ML-r2SCAN+rVV10 predicts that melt-quenched amorphous SiO2-TiO2-P2O5-B2O3 (molar ratio 47.6:33.3:11.9:7.1) (remark: a learned potential made the glass) has a per-atom formation energy of -2.87 eV per atom.
ML-r2SCAN+rVV10 predicts that melt-quenched amorphous Si0.28C0.41H0.31 (1.916 g/cm3) (remark: a learned potential made the glass) has a per-atom formation energy of 0.11 eV per atom.
ML-r2SCAN+rVV10 predicts that melt-quenched amorphous Ta2O5-SiO2-Al2O3 (molar ratio 53.1:43.8:3.1) (remark: a learned potential made the glass) has a per-atom formation energy of -3.01 eV per atom.
ML-r2SCAN+rVV10 predicts that amorphous Ge17Se58Te25 (remark: a learned potential made the glass) has a per-atom formation energy of -0.06 eV per atom.
ML-r2SCAN+rVV10 gives melt-quenched amorphous B2O3-Al2O3 (50 mol% Al2O3, balance B2O3) (remark: a learned potential made the glass) a per-atom formation energy of -2.85 eV per atom.
ML-r2SCAN gives a-Cu45P31Co24 (remark: a learned potential made the glass) a per-atom formation energy of -0.12 eV per atom.
ML-r2SCAN+rVV10 gives melt-quenched amorphous In0.59Zn0.21Sn0.2O1.495 (remark: a learned potential made the glass) a per-atom formation energy of -1.73 eV per atom.
ML-r2SCAN+rVV10 gives melt-quenched amorphous Te91Si9 (remark: a learned potential made the glass) a per-atom formation energy of 0.10 eV per atom.